Approximate values from a learned model (not first-principles results)

ML-r2SCAN with HSE06 band edges run on AgCu₂PS₄ in No. 31, vanadium at the copper position (remark: further charges may be stable) finished: (+1/0) CTL above the VBM = 1.57 eV
ML-r2SCAN with HSE06 band edges run on Ir2Si on InAs(001) (remark: this method failed a lab check) finished: electron Schottky barrier = -0.31 eV